Within ML-r2SCAN meta-GGA, Hf3Sc2B9Rh4 [#129] is found to have a density of 9.2 g/cm³.
Within ML-r2SCAN meta-GGA, AlAcF5 [#4] is found to have a density of 5.65 g/cm³.
MgCu2O3 [#44] was studied in ML-HSE06 hybrid DFT, where its density equals 4.99 g/cm³.
Within ML-r2SCAN+U, Ni2TiV3(PO4)6 [P1] is found to have a density of 3.52 g/cm³.
Within ML-r2SCAN meta-GGA, Zr4CoAl [#124] is found to have a density of 6.28 g/cm³.
CsRbCl6 [P2/m] was studied in ML-r2SCAN+rVV10, where its density equals 2.86 g/cm³.
Within ML-r2SCAN meta-GGA, CaPd4Al3 [#166] is found to have a density of 6.62 g/cm³.
Within ML-r2SCAN meta-GGA, Cr3WMo8 [Immm] is found to have a density of 10.4 g/cm³.
Within ML-r2SCAN meta-GGA, MgHfIn6 [#123] is found to have a density of 8.07 g/cm³.
Within ML-HSE06 hybrid DFT, Cu2BeGeS4 [#1] is found to have a density of 4.04 g/cm³.
Sc6GeP2Se3 [#12] was studied in ML-r2SCAN meta-GGA, where its density equals 4.44 g/cm³.
LiBiSn2S4 [#10] was studied in ML-r2SCAN meta-GGA, where its density equals 5.24 g/cm³.
TaNbMo [#42] was studied in ML-r2SCAN+rVV10, where its density equals 12.2 g/cm³.
Within ML-r2SCAN meta-GGA, Mg3RhAl3S2 [#189] is found to have a density of 3.53 g/cm³.
La2TeS2 [#71] was studied in ML-r2SCAN+rVV10, where its density equals 4.52 g/cm³.
Within ML-r2SCAN meta-GGA, Mg2Au3Ge [#123] is found to have a density of 11.1 g/cm³.